Rough figures, taken from calculations and perturbed at random

We ran approximate HSE06 on the Al_Si-Ge_Si complex in α-quartz SiO2 and found that its transition level above valence band (0/-1) is 1.33 eV.
When substitutional Cl on the C sublattice beside substitutional C on the Si sublattice in 4H-SiC is calculated with approximate HSE06 (remark: C_Si–Cl_C can rearrange into a lower defect), the +3/+2 level relative to the VBM is 0.56 eV.
When an interstitial N atom in the first coordination shell of the Ta_Hf substitutional defect in monoclinic HfO2 is calculated with approximate HSE06 (remark: Ta_Hf–N_i can rearrange into a lower defect), the transition level above valence band (-3/-4) is 5.63 eV.
When a vacant oxygen site in θ-Al2O3 is calculated with approximate HSE06, the thermodynamic charge transition level (0/-1) from the valence band is 6.7 eV.
When La on the Hf site in HfZrO4 (Pc) (an ordered alloy) is calculated with approximate HSE06, the 0/-1 charge-state transition energy above the VBM is 0.56 eV.
We ran approximate HSE06 on Hf on In's site next to a vacancy of Ga in InGaZnO4 (P2/m) (an ordered alloy) (remark: Hf_In–v_Ga(+3) can rearrange into a lower defect; the host may rearrange around Hf_In–v_Ga(+3); Hf_In–v_Ga(+2) can rearrange into a lower defect; the host may rearrange around Hf_In–v_Ga(+2); Hf_In–v_Ga can rearrange into a lower defect) and found that its transition level above valence band (+3/+2) is 0.45 eV.
We ran approximate HSE06 on the Y-on-Zr substitution with Y at a site normally held by Zr as its nearest neighbour in monoclinic ZrO2 (remark: the host may rearrange around Y_Zr–Y_Zr(+2); the host may rearrange around Y_Zr–Y_Zr(+1)) and found that its transition level above valence band (+2/+1) is -0.41 eV.
When the C_O substitutional defect in the first coordination shell of Sn at a site normally held by Ga in beta-Ga2O3 (C2/m) is calculated with approximate HSE06, the position of the +1/-1 level above the VBM is 2.94 eV.
We ran approximate HSE06 on P substituting for Si and the Si vacancy on neighbouring sites in zircon-type ZrSiO4 (remark: P_Si–v_Si can rearrange into a lower defect) and found that its energy of the 0/-3 transition above the valence band top is 2.34 eV.
We ran approximate HSE06 on a nearest-neighbor pair of Mo in place of one In atom and substitutional F on the O sublattice in bixbyite In2O3 (Ia-3) and found that its transition level above valence band (+3/+2) is 2.18 eV.